Estimated by a model fitted to DFT

With ML-r²SCAN+rVV10, we obtain for SrCl2(111) [Fm-3m] deposited on Ca2PI(0001) [R-3m] an ideal work of separation of 0.19 J/m^2.
Calculations on CuAu3(110) [Pm-3m] deposited on SiO2(100) [P4_12_12] with ML-r²SCAN+rVV10 (remark: this method failed a lab check: work of separation) yield an ideal work of separation of 1.71 J/m^2.
With ML-r²SCAN+rVV10, we obtain for P4/mbm Mo3B2(100) on Pm-3m RbCaF3(110) (remark: this method failed a lab check: work of separation) an ideal work of separation of 1.13 J/m^2.
Calculations on the fluorite-structured CeO2(110)/Pt3Sn(111) interface with ML-r²SCAN+rVV10 (remark: this method failed a lab check: a work of adhesion's change between two substrates) yield an ideal work of separation of 1.11 J/m^2.
With ML-r²SCAN+rVV10, we obtain for RuO2(110) [P4_2/mnm] deposited on Cu3Ge(100) [Pmmn] an ideal work of separation of 1.72 J/m^2.
Calculations on CoPt(101) [P4/mmm] deposited on La2Si2O7(011) [P2_1/c] with ML-r²SCAN+rVV10 (remark: this method failed a lab check: work of separation) yield an ideal work of separation of 0.69 J/m^2.
With ML-r²SCAN+rVV10, we obtain for Immm V3B4(110) on Pm-3m TiRe(111) an ideal work of separation of 5 J/m^2.
With ML-r²SCAN+rVV10, we obtain for TbHg(110) [Pm-3m] deposited on Nb5Si3(110) [I4/mcm] an ideal work of separation of 2.92 J/m^2.
Calculations on P63/mmc Ti3Al(0001) on P-3m1 Sc2C(10-10) with ML-r²SCAN+rVV10 yield an ideal work of separation of 2.55 J/m^2.
With ML-r²SCAN+rVV10, we obtain for Fm-3m Co2MnSi(110) on P21/m Bi2In4S9(100) (remark: this method failed a lab check: work of separation) an ideal work of separation of 1.19 J/m^2.
Calculations on Hf3AlN(021) [Cmcm] deposited on ThRh3(100) [Pm-3m] with ML-r²SCAN+rVV10 yield an ideal work of separation of 5.92 J/m^2.
With ML-r²SCAN+rVV10, we obtain for ZnS(110) [F-43m] deposited on Ba2TiO4(10-1) [P2_1/c] an ideal work of separation of 0.95 J/m^2.
Calculations on WC(10-10) [P-6m2] deposited on Te2SO7(010) [Pmn2_1] with ML-r²SCAN+rVV10 (remark: this method failed a lab check: work of separation) yield an ideal work of separation of 0.37 J/m^2.
With ML-r²SCAN+rVV10, we obtain for Sr(0001) [P6_3/mmc] deposited on Ba2PbO4(001) [I4/mmm] (remark: this method failed a lab check: work of separation) an ideal work of separation of 1.96 J/m^2.
Calculations on CaCO3(10-14) [R-3c] deposited on MgGeN2(010) [Pna2_1] with ML-r²SCAN+rVV10 yield an ideal work of separation of 0.97 J/m^2.
With ML-r²SCAN+rVV10, we obtain for BaSnO3(110) [Pm-3m] deposited on BaMoO4(001) [I4_1/a] an ideal work of separation of 1.13 J/m^2.
Calculations on Cu3Al(100) [Pmmn] deposited on SrSb2O6(10-11) [P-31m] with ML-r²SCAN+rVV10 (remark: this method failed a lab check: work of separation) yield an ideal work of separation of 1.8 J/m^2.
Calculations on Li(110) [Im-3m] deposited on Co2AlSi2(0001) [P-3m1] with ML-r²SCAN+rVV10 yield an ideal work of separation of 2.56 J/m^2.
With ML-r²SCAN+rVV10, we obtain for Nb3B2(111) [P4/mbm] deposited on Zr2Si(101) [I4/mcm] an ideal work of separation of 4.02 J/m^2.
Calculations on Pnma SrNbO3(010) on Im-3m W(100) with ML-r²SCAN+rVV10 yield an ideal work of separation of 3.19 J/m^2.
Calculations on PtCoO2(01-12) [R-3m] deposited on Ti2GaC(0001) [P6_3/mmc] with ML-r²SCAN+rVV10 yield an ideal work of separation of 4.89 J/m^2.
Calculations on ZnSe(110) [F-43m] deposited on CaZn2P2(0001) [P-3m1] with ML-r²SCAN+rVV10 yield an ideal work of separation of 0.39 J/m^2.
With ML-r²SCAN+rVV10, we obtain for KDyS2(10-14) [R-3m] deposited on CaIn2P2(10-10) [P6_3/mmc] an ideal work of separation of 0.67 J/m^2.
With ML-r²SCAN+rVV10, we obtain for W2C(111) [Pbcn] deposited on CaMoO4(101) [I4_1/a] (remark: this method failed a lab check: work of separation) an ideal work of separation of 1.58 J/m^2.